Predictions of a model fitted to DFT for real and hypothetical materials (not simulated directly)

Calculations on Ti5Ru6Sn in P2 with ML-r2SCAN yield an intensity reflection coefficient at 550 nm of 58.2 %.

With ML-r2SCAN, we obtain for Fe3W6N11 in P6322 an intensity reflection coefficient at 550 nm of 37.9 %.

With ML-r2SCAN, we obtain for InHf5Si6 in Immm an intensity reflection coefficient at 550 nm of 52.2 %.

With ML-r2SCAN, we obtain for Y2ZrAg in P21/m an intensity reflection coefficient at 550 nm of 56.2 %.